These notes report only estimates from a machine-learned model of what the named methods would give, not calculations or measurements. Some random noise has been added.

The table lists the ML-estimated hybrid DFT (HSE06) binding energy (positive if they attract) (between neutral defects) for the S-Sc pair (S_i–Sc_i) in MgO as 9.2 eV.
For reference, the ML-estimated hybrid DFT (HSE06) binding energy for neutral defects (isolated defects minus complex) for a Co–Nb defect pair ($\mathrm{Co_{Ga}}$–$\mathrm{Nb_{Ga}}$) in GaAs is about 0.71 eV.
In this work, the pair binding energy (energy released on pairing) for neutral pair from neutral constituents for Ca on Al's site next to F on O's site in theta-Al2O3 (C2/m) at the ML-estimated hybrid DFT (HSE06) level is 5.88 eV.
Evaluating the pairing energy for neutral defects (energy released on pairing) for Sb on Si's site next to interstitial Cu in HfSiO4 (I41/amd) with ML-estimated hybrid DFT (HSE06) gives 0.7 eV.
The short answer is that the ML-estimated hybrid DFT (HSE06) binding energy E_b (positive means attraction) for neutral pair from neutral constituents for Bi on O's site next to W on La's site in rhombohedral LaAlO3 (R-3c) is about 3.97 eV.
If you need the binding energy of the complex (neutral pair from neutral constituents, positive means attraction) for a scandium–zirconium defect pair ($\mathrm{Sc_{Ti}}$–$\mathrm{Zr_{i}}$) in anatase (titanium dioxide), ML-estimated hybrid DFT (HSE06) gives 3.91 eV.
For the complex binding energy for neutral defects (positive if bound) of a vacancy–P defect pair (V_O–P_Zr) in HZO (Pc, ordered alloy), ML-estimated hybrid DFT (HSE06) yields 0.6 eV.
In this work, the binding energy E<sub>b</sub> for neutral defects (positive if bound) for Te on As's site next to interstitial Pd in zinc-blende AlAs (F-43m) at the ML-estimated hybrid DFT (HSE06) level is 0.5 eV.
ML-estimated hybrid DFT (HSE06) pair binding energy (neutral defects, > 0 is attractive) for the (Na_i + F_N) complex in h-boron nitride: 2.83 eV.
The ML-estimated hybrid DFT (HSE06) pairing energy (isolated defects minus complex) for neutral pair from neutral constituents for H$_{O}$–Ni$_{i}$ in rock-salt MgO is 4.7 eV.
The binding energy (positive if they attract) (between neutral defects) obtained with ML-estimated hybrid DFT (HSE06) for Pd on N's site next to Sb on Si's site in Si2N2O (Cmc21) is 5.1 eV.
Within the ML-estimated hybrid DFT (HSE06) approximation, the pair binding energy (isolated defects minus complex) for neutral pair from neutral constituents for the Ba-C pair (Ba<sub>B</sub>–C<sub>i</sub>) in cubic boron arsenide takes the value about 1.7 eV.
Going by ML-estimated hybrid DFT (HSE06), the complex binding energy (neutral pair from neutral constituents, energy released on pairing) for interstitial Zn adjacent to Mg incorporated on the B sublattice in h-BN (P63/mmc) should be 6.9 eV.
